Ca(BF4)2 in C2/m, (001) surface
functional: ML-DFT-r2SCAN
mean in-plane tensile surface stress: 0.20 N/m

trigonal MgI₂ in P3̄m1, temperature: 300 K
functional: ML-r2SCAN+U+rVV10
lattice part of the thermal conductivity along c: 0.68 W m⁻¹ K⁻¹

S2O6I2F2 in P212121
functional: ML-r2SCAN+rVV10
estimated minimum direct band gap with spin-orbit coupling: 2.49 eV

tetragonal ZnNaPS₄ in I4̄
functional: ML-r2SCAN + spin-orbit coupling
valence-band spin splitting: 0.10 meV

rhombohedral TcInCs₂Cl₆ in R3̄
functional: ML-r2SCAN+U+rVV10
m_h (∥ ab): 1.53 mₑ

AgTiBiSe5 in P-1
functional: ML-r2SCAN + spin-orbit coupling
magnitude of the conduction-band spin splitting: 0.0 meV

V3Al(PO4)4 in Pm
functional: ML-r2SCAN+U
T_Debye: 606 K

Al4Si3O12 in R3m
functional: ML-DFT-r2SCAN
Debye temperature from the first moment of the phonon density of states: 1033 K

rhombohedral SnSr₁₅O₂₄ in R3̄
functional: ML-DFT-r2SCAN
second-order elastic constant C33: 130 GPa

tetragonal Ir₄CuMg₅ in P4/mmm
functional: ML-DFT-r2SCAN
mean imaginary dielectric constant ε₂ due to interband transitions at wavelengths of 800 to 2500 nm: 31.1

monoclinic K₂TeO₂F₄ in C2/m
functional: ML-r2SCAN + spin-orbit coupling
VB spin-splitting coefficient α: 0.0000 eV Å

tetragonal FeZr₂B₂ in P4/mbm
functional: ML-DFT-r2SCAN
electronic density of states at the Fermi level N(E_F): 0.438 per eV per atom

TiAlN₂(001) [rock salt (100)] with an Ir₃Si₄(100) overlayer
functional: ML-r2SCAN+rVV10
contact potential difference Φ(Ir₃Si₄) − Φ(TiAlN₂): 2.98 eV

SrMg₂As₂(0001) on a Bi₂O₂Se(112) substrate
functional: ML-r2SCAN+rVV10 with HSE06 band edges
conduction band offset of SrMg₂As₂ with respect to Bi₂O₂Se: 1.77 eV

P63/mmc Zn(0001) on F-43m AgI(100)
functional: ML-r2SCAN+rVV10 with HSE06 band edges
remark: this method failed a lab check
Φ_Bp: 1.05 eV

tetragonal Pd₂CuSc₃ in P4/mmm
functional: ML-DFT-r2SCAN
ε_2 at 2 eV excluding the intraband (Drude) term: 5.62